A fitted model's guesses for real and hypothetical materials:

Calculations on a neutral missing oxygen atom in zirconium titanium tin oxide ZrTiSnO$_6$ in #2 (O-rich) with ML-HSE06 yield a formation energy E$_f$ of 4.20 eV.

Calculations on a neutral missing sulfur atom in ErSCl in #129 (S-rich) with ML-r²SCAN yield a formation energy E$_f$ of 3.85 eV.

With ML-r²SCAN, we obtain for a neutral missing barium atom in MgBa$_2$B$_6$O$_{12}$ in #148 (Ba-rich) a formation energy E$_f$ of 11.76 eV.

Calculations on a neutral missing hydrogen atom in lanthanum scandium vanadium hydride La$_2$ScVH$_6$ in #14 (H-rich) with ML-r²SCAN yield a formation energy E$_f$ of 1.53 eV.

With ML-r2SCAN+U, we obtain for a neutral missing oxygen atom in radium neodymium cobalt oxide RaNd$_2$CoO$_5$ in #71 (O-rich) a formation energy E$_f$ of 5.48 eV.

With ML-r²SCAN, we obtain for a neutral missing scandium atom in ZrSc$_2$BC$_3$ in #123 (Sc-rich) a formation energy E$_f$ of 5.31 eV.

Calculations on a neutral missing magnesium atom in Mg$_2$SeS in #166 (Mg-rich) with ML-r²SCAN yield a formation energy E$_f$ of 5.02 eV.

With ML-HSE06, we obtain for a neutral missing oxygen atom in CaGeO$_3$ in #148 (O-rich) a formation energy E$_f$ of 5.02 eV.

Calculations on a neutral Ir vacancy in Ca4Ir7Ge6 in Im-3m (Ir-rich) with ML-r²SCAN yield a formation energy E$_f$ of 1.28 eV.

With ML-r²SCAN, we obtain for a neutral missing oxygen atom in copper tantalum oxide CuTa$_2$O$_6$ in #44 (O-rich) a formation energy E$_f$ of 3.36 eV.

Calculations on a neutral missing aluminum atom in Mg$_2$Al$_3$ intermetallic in #164 (Al-rich) with ML-r²SCAN yield a formation energy E$_f$ of 0.55 eV.

Calculations on a neutral missing oxygen atom in rubidium molybdenum oxide Rb$_2$MoO$_4$ in #62 (O-rich) with ML-r²SCAN yield a formation energy E$_f$ of 4.96 eV.